Properties predicted by machine learning:

ML-r2SCAN on a learned potential's paths run on Sc5GeS4 in I4/m, S migration by the interstitial mechanism, path: the easiest finished: barrier height for migration = 0.51 eV
ML-r2SCAN run on K2Sb2Te3 in R-3m finished: shear modulus of elasticity = 10.4 GPa